{"formula": "Al₇BiTe₁₆O₄₄", "sg": "P1", "xc": "ML-r2SCAN shifted to the HSE06 gap+SOC", "absorption coefficient at 589 nm from direct transitions [per μm]": 0.0}
{"formula": "calcium pyrotantalate (Ca₂Ta₂O₇)", "sg": "Cmc2₁", "xc": "ML-r2SCAN shifted to the HSE06 gap", "absorption coefficient at 589 nm from direct transitions [per μm]": 0.0}
{"formula": "K3GaF6", "sg": "P21/c", "xc": "ML-r2SCAN shifted to the HSE06 gap", "absorption coefficient at 589 nm from direct transitions [per μm]": 0.0}
{"formula": "Cr₂Cs₃Cl₉", "sg": "R-3", "xc": "ML-r2SCAN+U+rVV10 shifted to the HSE06 gap", "absorption coefficient at 589 nm from direct transitions [per μm]": 0.0}
{"formula": "cubic mercury difluoride", "xc": "ML-r2SCAN shifted to the HSE06 gap", "absorption coefficient at 589 nm from direct transitions [per μm]": 0.0}
{"formula": "RhCs₂OF₅", "sg": "Cmcm", "xc": "ML-r2SCAN+rVV10 shifted to the HSE06 gap", "absorption coefficient at 589 nm from direct transitions [per μm]": 0.0}
{"formula": "CsPaSnCl6", "sg": "C2", "xc": "ML-r2SCAN+rVV10 shifted to the HSE06 gap", "absorption coefficient at 589 nm from direct transitions [per μm]": 0.1}
{"formula": "C₆H₂Br₃IO₂", "sg": "P-1", "xc": "ML-r2SCAN+rVV10 shifted to the HSE06 gap", "absorption coefficient at 589 nm from direct transitions [per μm]": 0.0}
{"formula": "Na5CaCl8", "sg": "Cc", "xc": "ML-r2SCAN+U+rVV10 shifted to the HSE06 gap", "absorption coefficient at 589 nm from direct transitions [per μm]": 0.1}
{"formula": "Sr2Lu2O5", "sg": "P21/m", "xc": "ML-r2SCAN shifted to the HSE06 gap", "absorption coefficient at 589 nm from direct transitions [per μm]": 0.0}
{"formula": "Ba₃Ge₂MoO₉", "sg": "C2/m", "xc": "ML-r2SCAN+U shifted to the HSE06 gap", "absorption coefficient at 589 nm from direct transitions [per μm]": 0.1}
{"formula": "Sc₉Tl₇O₂₄", "sg": "C2", "xc": "ML-r2SCAN shifted to the HSE06 gap", "absorption coefficient at 589 nm from direct transitions [per μm]": 0.0}
{"formula": "Bi₄CoPd₈O₂₈", "sg": "P1", "xc": "ML-r2SCAN shifted to the HSE06 gap", "absorption coefficient at 589 nm from direct transitions [per μm]": 12.2}
{"formula": "Ba₂Na₄Rb₂O₅", "sg": "P4₂/mnm", "xc": "ML-r2SCAN shifted to the HSE06 gap", "absorption coefficient at 589 nm from direct transitions [per μm]": 0.0}
{"formula": "CaHfGe2O7", "sg": "C2", "xc": "ML-r2SCAN shifted to the HSE06 gap", "absorption coefficient at 589 nm from direct transitions [per μm]": 0.0}
{"formula": "NaY5W12O32", "sg": "P2/m", "xc": "ML-r2SCAN shifted to the HSE06 gap", "absorption coefficient at 589 nm from direct transitions [per μm]": 3.1}
{"formula": "Sc₉Ni₃BiTeIrO₂₄", "sg": "P-1", "xc": "ML-r2SCAN+U shifted to the HSE06 gap", "absorption coefficient at 589 nm from direct transitions [per μm]": 5.6}
{"formula": "Y₃AsS₆", "sg": "Cmc2₁", "xc": "ML-r2SCAN shifted to the HSE06 gap", "absorption coefficient at 589 nm from direct transitions [per μm]": 0.0}
{"formula": "Rb3VO4", "sg": "Pnma", "xc": "ML-r2SCAN shifted to the HSE06 gap", "absorption coefficient at 589 nm from direct transitions [per μm]": 0.0}
{"formula": "VPbRbO₄", "sg": "P2₁/m", "xc": "ML-r2SCAN shifted to the HSE06 gap", "absorption coefficient at 589 nm from direct transitions [per μm]": 0.0}
{"formula": "Bi₂V₃As₆O₂₄", "sg": "P1", "xc": "ML-r2SCAN+U shifted to the HSE06 gap", "absorption coefficient at 589 nm from direct transitions [per μm]": 0.0}
{"formula": "K4Rb2Hf3Te9", "sg": "R32", "xc": "ML-r2SCAN+rVV10 shifted to the HSE06 gap", "absorption coefficient at 589 nm from direct transitions [per μm]": 1.4}
{"formula": "Na4Ta2O11", "sg": "P-1", "xc": "ML-r2SCAN+rVV10 shifted to the HSE06 gap", "absorption coefficient at 589 nm from direct transitions [per μm]": 0.0}
{"formula": "U₃Cu₂S₈", "sg": "C2/m", "xc": "ML-r2SCAN+rVV10 shifted to the HSE06 gap", "absorption coefficient at 589 nm from direct transitions [per μm]": 20.2}